Surrogate-model predictions

compound & space group & case & functional & result \\
\hline
rock-salt MgO & - & As_Mg-P_Mg pair & ML-predicted HSE06 & complex binding energy, As_Mg(-1) + P_Mg(0) → As_Mg–P_Mg(-1) 2.07 eV \\
wurtzite AlN & P63mc & one Ge atom in place of a host Al atom paired with Ta on the Al sublattice at nearest-neighbour distance & ML-estimated HSE06 & energy lowering upon pairing, Ge_Al(-1) + Ta_Al(0) → Ge_Al–Ta_Al(-1) 1.22 eV \\
4H-SiC & P63mc & B_Si-Pt_Si complex & ML-predicted HSE06 & binding energy when E_F lies at mid-gap 0.11 eV \\
beta-Ga2O3 & C2/m & Ca on Ga's site next to Mg on Ga's site & ML-estimated HSE06 & pair binding energy at total charge +1 0.72 eV \\
monoclinic HfO2 & - & In_Hf-O_i pair & ML-HSE06 & binding energy of the -1 complex 0.18 eV \\
wurtzite BeO & P63mc & first-neighbour pair formed by Ti at a site normally held by Be and a single H interstitial & estimated HSE06 & binding energy of the -3 complex 0.17 eV \\
fluorite CeO2 & - & K at an interstitial site directly beside Zn at a site normally held by Ce & surrogate HSE06 & binding energy of the -1 complex 1.02 eV \\
monoclinic ZrO2 & - & single N interstitial next to interstitial Cu & ML-estimated HSE06 & binding energy (positive if they attract) (Cu_i(+1) + N_i(0) → Cu_i–N_i(+1)) 0.76 eV \\
α-Al2O3 & R-3c & F on O's site next to Se on O's site & ML-estimated HSE06 & association energy for F_O(-1) + Se_O(0) → F_O–Se_O(-1) 1.05 eV \\
β-Si3N4 & - & carbon atom occupying a silicon site next to sodium at a silicon site & ML-predicted HSE06 & binding energy evaluated at the valence band's top 1.73 eV \\
diamond cubic Si & Fd-3m & first-neighbour pair formed by substitutional Zn on the Si site and a single N interstitial & surrogate HSE06 & complex binding energy with E_F at mid-gap 1.57 eV \\
In0.5Ga0.5As, with In and Ga in alternate (001) planes (the real alloy is mostly random) & - & Sc on the Ga site beside Nb replacing an In atom & ML-predicted HSE06 & binding energy (attraction positive) for Nb_In(+2) + Sc_Ga(0) → Nb_In–Sc_Ga(+2) 0.04 eV \\
2H-WS2 & P63/mmc & one Sr atom in place of a host W atom and Mo on the W sublattice on neighbouring sites & ML-estimated HSE06 & binding energy (positive if they attract) (Mo_W(0) + Sr_W(0) → Mo_W–Sr_W(0)) 0.08 eV \\
alpha-GaN & - & Hf_Ga-Zr_Ga pair & ML-estimated HSE06 & binding energy when E_F lies at the conduction band's bottom -0.19 eV \\
molybdenite (MoS2) & P63/mmc & one F atom in place of a host S atom adjacent to Sr on the Mo sublattice & surrogate HSE06 & energy released by the reaction F_S(+1) + Sr_Mo(-1) → F_S–Sr_Mo(0) 2.01 eV \\
diamond-cubic Ge & Fd-3m & one Al atom in place of a host Ge atom paired with one Te atom in place of a host Ge atom at nearest-neighbour distance & ML-predicted HSE06 & binding energy (positive if they attract) (Fermi level at the valence band's top) 0.84 eV \\
wurtzite ZnO & - & 1NN complex of substitutional Al on the Zn site with the As_Zn substitutional defect & estimated HSE06 & pair binding energy (Al_Zn(+1) + As_Zn(+1) → Al_Zn–As_Zn(+2)) -0.44 eV \\
HfZrO4 & Pc & Fe_Zr-O_i complex, an ordered alloy & ML-HSE06 & binding energy of the pair in charge state 0 0.52 eV \\
quartz-type GeO2 & - & nearest-neighbour configuration of Ni at an interstitial site and Ti at a site normally held by Ge & surrogate HSE06 & binding energy in the neutral charge state 0.14 eV \\
Si2N2O & Cmc21 & Na_Si-W_Si complex & estimated HSE06 & binding energy (positive if they attract) (Na_Si(0) + W_Si(+2) → Na_Si–W_Si(+2)) 1.01 eV \\
zinc-blende GaP & F-43m & Br-on-P substitution immediately neighbouring Y at a site normally held by Ga & ML-predicted HSE06 & complex binding energy for total charge +1 0.29 eV \\
bixbyite In2O3 & Ia-3 & Cd occupying one In site and one Zn atom in place of a host In atom side by side & ML-predicted HSE06 & binding energy for Cd_In(+1) + Zn_In(+1) → Cd_In–Zn_In(+2) 0.57 eV \\
CaF2 & Fm-3m & P on the Ca sublattice paired with a single Sb atom replacing Ca at nearest-neighbour distance & surrogate HSE06 & stabilization energy of the pair in P_Ca(-1) + Sb_Ca(+1) → P_Ca–Sb_Ca(0) 1.34 eV \\
BN & F-43m & Y in place of one B atom beside Sn substituting for B & ML-predicted HSE06 & binding energy of the complex formed via Sn_B(+1) + Y_B(+1) → Sn_B–Y_B(+2) -0.17 eV \\